Properties predicted by machine learning for known or invented materials (not simulated directly):

Ti47VBeSi47 in Pm, monoclinic; ML-DFT (r2SCAN); energy of formation: -0.8 eV/atom
Li2Se6Nb4O8S2·2H2O in P-1, triclinic; ML-hybrid DFT (HSE06); predicted band gap: 1.2 eV
Sr2TiO3F2 in P4/nmm, tetragonal, chlorine incorporated on the oxygen sublattice (ClO); ML-DD-RSH-CAM (remark: further charges may be stable); transition level above valence band (0/-1): 5.3 eV
amorphous Nb0.6La0.4O2.1 gate dielectric on 4H-SiC; ML-r²SCAN with hybrid band edges (remark: a learned potential made the glass; this method failed a lab check); electron barrier: -0.1 eV
amorphous Al2O3 covered by largely disordered ZnRh; ML-DFT (r2SCAN) (remark: a learned potential made the glass); unrelaxed work of separation: 1.4 J/m²
amorphous Hf45Ta30Ge25 oxide; ML-r²SCAN+rVV10 (remark: a learned potential made the glass); Young's modulus: 103 GPa
GeSb2Br2 in P-3m1; ML-DFT (r2SCAN); electronic permittivity by r2SCAN: 9
Cu alloyed with S (T = 650 K); ML-DFT (r2SCAN); free energy of segregation to grain boundaries: -1.0 eV
MoSi2(110)/ML α-In2Se3 (tetrahedral In down); ML-r²SCAN+rVV10 with HSE06 band edges (remark: this method failed a lab check); electron barrier: 0.1 eV
Li(110) [Im-3m] deposited on KSmS2(0001) [R-3m], fit 4; ML-r²SCAN+rVV10 (remark: this method failed a lab check); work of separation: 0.2 J/m²
Ta2Se3 in bilayer form; ML-r²SCAN+rVV10 (remark: this method failed a lab check); work of separation: 0.36 J/m²
Au(001) deposited on KCl(110); ML-r²SCAN+rVV10 with HSE06 band edges; electron barrier: 3.4 eV
a-Si–La–Y–O (26.7 at.% Si, 4.9 at.% La, 3.1 at.% Y and 65.3 at.% O); ML-DFT (r2SCAN) (remark: a learned potential made the glass); formation energy: -3.1 eV/atom
Hf(0001) [P6_3/mmc] contact to MoO3(100) [Pnma]; ML-r²SCAN+rVV10 with HSE06 band edges (remark: this method failed a lab check); electron barrier: 0.1 eV
Zn2AgGaTe4 in I-4, tetragonal, temperature: 300; ML-r²SCAN+rVV10; mean lattice thermal conductivity with one isotope of each element at 300 K by the Boltzmann equation in r2SCAN: 4 W/(m K)
ZrGe/Ge(111) Schottky junction; ML-DFT (r2SCAN); interface energy: 0.9 J/m²